Q: What does ML-r²SCAN+rVV10 with HSE06 band edges give for P4/nmm TaMoN(001) on F-43m AlSb(100) (remark: this method failed a lab check)?
A: The electron barrier is 1.08 eV.

Task: estimate the ML-r²SCAN+rVV10 with HSE06 band edges result for a Pb(110) [Fm$\bar{3}$m]/BaS$_{3}$(001) [P$\bar{4}$2$_{1}$m] Schottky contact (remark: this method failed a lab check).
Answer: electron barrier 0.58 eV

Task: estimate the ML-r²SCAN+rVV10 with HSE06 band edges result for a Zr$_{5}$Al$_{3}$C(10$\bar{1}$0) [P6$_{3}$/mcm]/ZnO$_{2}$H$_{2}$(101) [P2$_{1}$2$_{1}$2$_{1}$] Schottky contact (remark: this method failed a lab check).
Answer: electron barrier 0.59 eV

Q: What does ML-r²SCAN+rVV10 with HSE06 band edges give for a Ti$_{2}$AlN(10$\bar{1}$0) [P6$_{3}$/mmc]/NaF(100) [Fm$\bar{3}$m] Schottky contact (remark: this method failed a lab check)?
A: The electron barrier is 2.03 eV.

Q: What does ML-r²SCAN+rVV10 with HSE06 band edges give for a V$_{2}$AlC(0001) [P6$_{3}$/mmc]/CdS(110) [F$\bar{4}$3m] Schottky contact (remark: this method failed a lab check)?
A: The electron barrier is -0.13 eV.

Task: estimate the ML-r²SCAN+rVV10 with HSE06 band edges result for a Ni$_{3}$Sn$_{4}$(001) [C2/m]/SiB$_{3}$(010) [Imma] Schottky contact (remark: this method failed a lab check).
Answer: electron barrier 0.88 eV

Q: What does ML-r²SCAN+rVV10 with HSE06 band edges give for a Co(100) [Fm$\bar{3}$m]/Ta$_{3}$N$_{5}$(001) [Cmcm] Schottky contact (remark: this method failed a lab check)?
A: The electron barrier is 0.34 eV.

Q: What does ML-r²SCAN+rVV10 with HSE06 band edges give for a C(0001) [P6$_{3}$/mmc]/RbAgO(101) [I4/mmm] Schottky contact (remark: this method failed a lab check)?
A: The electron barrier is 2.15 eV.

Q: What does ML-r²SCAN+rVV10 with HSE06 band edges give for an Ir$_{3}$Ge$_{7}$(110) [Im$\bar{3}$m]/WO$_{3}$(001) [P4/nmm] Schottky contact (remark: this method failed a lab check)?
A: The electron barrier is -0.60 eV.

Task: estimate the ML-r²SCAN+rVV10 with HSE06 band edges result for a W$_{5}$Si$_{3}$(101) [I4/mcm]/YAlO$_{3}$(001) [Pnma] Schottky contact (remark: this method failed a lab check).
Answer: electron barrier 3.24 eV

Q: What does ML-r²SCAN+rVV10 with HSE06 band edges give for a MgAu(111) [Pm$\bar{3}$m]/CaCl$_{2}$(010) [Pnnm] Schottky contact, coincidence cell 2 (remark: this method failed a lab check)?
A: The electron barrier is 2.76 eV.

Task: estimate the ML-r²SCAN+rVV10 with HSE06 band edges result for a FeRh(110) [Pm$\bar{3}$m]/HfO$_{2}$(101) [P4$_{2}$/nmc] Schottky contact (remark: this method failed a lab check).
Answer: electron barrier 2.53 eV